Machine-learning estimates, not calculations

Crystal & Method & Remark & Work of separation [J/m²] \\
\hline
C15 NdMg$_2$ (111)/cubic KCl (100) interface & estimated r2SCAN+rVV10 & this method failed a lab check: work of separation & 0.4 \\
tetragonal NbAs (001)/tetragonal RuIn$_3$ (001) interface & estimated r2SCAN+rVV10 & this method failed a lab check: work of separation & 2.9 \\
cubic NdSe (100)/hexagonal NbB$_2$ (10$\bar{1}$1) interface & estimated r2SCAN+rVV10 & - & 1.7 \\
Cu$_3$Au (111)/SnO$_2$ (101) (rutile type) & estimated r2SCAN+rVV10 & this method failed a lab check: a work of adhesion's change between two substrates & 1.8 \\
cubic LiCl (100)/orthorhombic SrHfO$_3$ (010) interface & estimated r2SCAN+rVV10 & - & 0.7 \\
hexagonal LiPd (0001)/hexagonal WN (0001) interface & estimated r2SCAN+rVV10 & - & 5 \\
trigonal CaCd$_2$Sb$_2$ (0001)/cubic GaP (100) interface & estimated r2SCAN+rVV10 & - & 1 \\
rhombohedral Ti$_2$O$_3$ (0001)/cubic RuAl (100) interface & estimated r2SCAN+rVV10 & - & 3.6 \\
Fm-3m PbSe(111) on F-43m InP(111)B & estimated r2SCAN+rVV10 & - & 1 \\
orthorhombic PtGe (001)/tetragonal ZnGeAs$_2$ (100) interface & estimated r2SCAN+rVV10 & this method failed a lab check: work of separation & 1.5 \\
tetragonal Nb$_3$B$_2$ (100)/cubic BeS (111)A interface & estimated r2SCAN+rVV10 & this method failed a lab check: work of separation & 3.2 \\
orthorhombic Cr$_3$C$_2$ (001)/cubic TiIr$_3$ (110) interface & estimated r2SCAN+rVV10 & - & 5.5 \\